# Output of a DFT surrogate for materials that may not exist (not simulated directly)

Within ML-HSE06, amorphous Ge₃₂.₈₉Mg₀.₆₇O₆₆.₄₄ (remark: a learned potential made the glass) is found to have an estimated E_gap (incl. tail states) of 4.8 eV. amorphous Al₂₈Y₁₂O₆₀ was studied in ML-r2SCAN (remark: a learned potential made the glass), where its estimated E_gap (incl. tail states) equals 4.2 eV. Within ML-r2SCAN+D3, amorphous Si35Ge8S57 (remark: a learned potential made the glass) is found to have an estimated band gap excluding tail states of 2.5 eV. amorphous SiTeS (atomic ratio Si:Te:S = 21:48:31) was studied in ML-HSE06 (remark: a learned potential made the glass), where its estimated band gap excluding tail states equals 1.9 eV. amorphous Si–Ta–Mg–O–N (26.6 at.% Si, 6.7 at.% Ta, 2.1 at.% Mg, 49 at.% O and 15.5 at.% N) was studied in ML-r2SCAN (remark: a learned potential made the glass), where its estimated E_gap (incl. tail states) equals 2.6 eV. Within ML-r2SCAN, amorphous Al44Mg42Ta14 oxide (remark: a learned potential made the glass) is found to have an estimated E_gap (incl. tail states) of 4.0 eV. Within ML-HSE06, amorphous GeS (atomic ratio Ge:S = 9:91) (remark: a learned potential made the glass) is found to have an estimated band gap excluding tail states of 3.3 eV. Within ML-r2SCAN, amorphous Ge₂₆.₅Mg₁₀.₃O₆₃.₂ (remark: a learned potential made the glass) is found to have an estimated E_gap (incl. tail states) of 3.4 eV.